These calculated values have been blurred a little, so none is exact.

With approximate r2SCAN meta-GGA, the upper bound for the barrier height of long-range 3-D migration for Br_i diffusion in wurtzite aluminium nitride (charge state -1) (remark: r2SCAN's barrier changed by +0.30 eV from the smaller supercell to the larger, so it may not be converged in the cell's size) is 1.71 eV.
In approximate r2SCAN meta-GGA, the upper bound on the migration barrier in the (0 0 1) plane associated with F migration by the interstitial mechanism in Ga2O3 (C2/m, β-phase, charge -1) is about 1.49 eV.
For P_i diffusion in zircon-type ZrSiO4 (charge state -1), we find the approximate r2SCAN meta-GGA upper bound for the barrier height of long-range 3-D migration to be about 1.5 eV.
With exchange and correlation described by approximate r2SCAN meta-GGA, the upper bound for the barrier height of long-range 3-D migration for V_Ru-mediated Sn_Ru diffusion in hcp elemental ruthenium is about 2.93 eV.
If you need the upper bound for the barrier height of long-range 3-D migration for Y migration by the vacancy mechanism in GeO2 (P42/mnm, rutile, on Ge's site, paired with a vacancy of Ge, charge -5) (remark: The guest and the vacancy have formal charges of one sign, so they may repel, and be kept together only by the definition), approximate r2SCAN meta-GGA gives about 2.8 eV.
We report the approximate r2SCAN meta-GGA upper bound for the barrier height of long-range 3-D migration for Ge_i diffusion in α-quartz silicon(IV) oxide (charge state +2) as about 1.24 eV.
Property: upper bound for the barrier height of long-range 3-D migration; system: H_i diffusion in wurtzite gallium mononitride (charge state +1); approximate r2SCAN meta-GGA value: about 1.13 eV.
For the upper bound for the barrier height of long-range 3-D migration of Ni migration by the interstitial mechanism in GaN (P63mc, wurtzite, charge +2, unpaired electrons: 2), approximate r2SCAN meta-GGA yields 1.5 eV.
